Provenance: each value below was estimated by a machine-learned model emulating the named method, and none was calculated or measured. Some random noise has been added.

If estimated HSE06 is used for an interstitial Au atom and Ru at an interstitial site in adjacent positions in the Ge (Fd-3m) lattice (remark: all defects neutral), the resulting binding energy is 1.48 eV.
We consider Si (Fd-3m) containing interstitial Zr attached to the Ga4V complex, for which the estimated HSE06 interstitial trapping energy (energy before capture minus energy after, neutral charge states throughout) is 2.1 eV.
In estimated HSE06, the pair dissociation energy (energy needed to split the neutral pair into isolated neutral defects) associated with one Fe atom in an interstitial position adjacent to an interstitial N atom in SiGe (F-43m) is 1.7 eV.
For the defect-pair binding energy of one N atom in place of a host Ge atom directly beside a single Ba atom replacing Ge in germanium (remark: all defects neutral), estimated HSE06 yields 2.4 eV.
Checked the estimated HSE06 stepwise interstitial binding energy for the defect in Si (Fd-3m) made by adding interstitial Pt to the vacancy-dopant cluster GeV (remark: all defects neutral) and got 4.8 eV.
Estimated HSE06 predicts the binding energy (neutral pair relative to its separate neutral parts, positive if bound) for an interstitial B atom and Ba occupying one Ge site side by side in Ge (Fd-3m) to be about 2.6 eV.
